1. cubic Nb$_3$Pt(110)/rhombohedral Al$_2$O$_3$(01-12): ML-r2SCAN+rVV10 with HSE06 band edges (remark: this method failed a lab check) n-type Schottky barrier height 3.46 eV
2. ML MoSe$_2$ supported on Cd(10-10): ML-r2SCAN+rVV10 with HSE06 band edges (remark: this method failed a lab check) n-type Schottky barrier height 0.55 eV
3. tetragonal barium iron rhodium phosphide (BaFeRhP$_2$) in I-4m2: ML-r2SCAN heat of formation -0.96 eV atom⁻¹
4. monoclinic cesium lanthanum fluoride (CsLaF$_4$) in P2/c, 300 K: ML-r2SCAN+U monoisotopic lattice thermal conductivity 1.72 W m-1 K-1
5. β-Al$_{0.25}$In$_{0.5}$Ga$_{1.25}$O$_3$/β-Al$_{1.25}$In$_{0.25}$Ga$_{0.5}$O$_3$ heterojunction, pseudomorphic on β-AlIn$_{0.25}$Ga$_{0.75}$O$_3$(−201): an ML model of a dielectric-dependent hybrid + spin-orbit coupling (remark: this method failed a lab check) conduction band offset of β-Al$_{1.25}$In$_{0.25}$Ga$_{0.5}$O$_3$ with respect to β-Al$_{0.25}$In$_{0.5}$Ga$_{1.25}$O$_3$ 0.81 eV
6. Cd15GeTe15 in Pc: ML-HSE06 estimated band gap 1.13 eV
7. C2/c Pd5B2(100) on P-3m1 CaMg2Sb2(0001): ML-r2SCAN+rVV10 with HSE06 band edges (remark: this method failed a lab check) n-type Schottky barrier height 0.81 eV
8. Sr3Mg2Bi5O15 in R3m: ML-r2SCAN+rVV10 estimated band gap 0.00 eV
9. a-Lu$_2$O$_3$–InSb interface: ML-r2SCAN with hybrid band edges (remark: a learned potential made the glass; this method failed a lab check) conduction-band offset ΔE$_c$ (Lu$_2$O$_3$ relative to InSb) 2.98 eV
10. Ga4Se3 in Pnnm: ML-r2SCAN+rVV10 isotopically pure average lattice thermal conductivity at 300 K (r2SCAN, BTE) 1.31 W m-1 K-1
11. Rb4ThMo4O16 in C2/c, (11-2) surface: ML-r2SCAN valence band maximum below the vacuum level 6.69 eV
12. Li2Y3Ta3Ti3Co in R-3: ML-r2SCAN shear elastic modulus 29.4 GPa
13. hexagonal U$_2$AsSe in P6$_3$/mmc: ML-r2SCAN shear elastic modulus 43.2 GPa
14. orthorhombic magnesium manganese oxide (Mg$_5$Mn$_2$O$_8$) in Immm: ML-r2SCAN conduction-band effective mass 1.70 mₑ
15. monolayer MoSi2N4 on Al(110): ML-r2SCAN+rVV10 work of separation without relaxation 0.28 J m⁻²
16. rhombohedral bismuth cadmium sulfide (Bi$_7$CdS$_{16}$) in R-3: ML-r2SCAN shear elastic modulus 13.3 GPa
17. orthorhombic yttrium silver selenide (YAgSe$_2$) in P2$_1$2$_1$2$_1$, Pt dopant on an Ag site (PtAg), in the growth regime where the defect forms most readily: ML-r2SCAN with HSE06 band edges (remark: further charges may be stable) energy of defect formation with the Fermi level at the gap centre 1.27 eV
18. tetragonal calcium titanium oxide (Ca$_3$Ti$_2$O$_7$) in I4/mmm: ML-r2SCAN electronic dielectric constant 4.97
19. Pm-3m TiIr3(100) on P21/c HfO2(111): ML-r2SCAN+rVV10 with HSE06 band edges (remark: this method failed a lab check) n-type Schottky barrier height 1.90 eV
20. monoclinic Nb$_6$Ni$_6$S$_{14}$O$_7$ in P2$_1$/c: ML-r2SCAN+U heat of formation -1.34 eV atom⁻¹
21. melt-quenched amorphous B$_{18}$Te$_{82}$: ML-r2SCAN+rVV10 (remark: a learned potential made the glass) modulus of elasticity 20.0 GPa
22. monoclinic cadmium zinc selenide (CdZnSe$_2$) in Cm, Li dopant on a Cd site (LiCd), in the growth regime where the defect forms most readily: ML-r2SCAN+rVV10 with HSE06 band edges (remark: further charges may be stable) energy of defect formation with the Fermi level at the gap centre 0.10 eV
23. triclinic nickel titanium oxide (NiTiO$_3$) in P-1: ML-HSE06 electronic dielectric constant 5.08
24. orthorhombic BaLa$_2$BC$_2$O in Cmcm: ML-r2SCAN incompressibility 82 GPa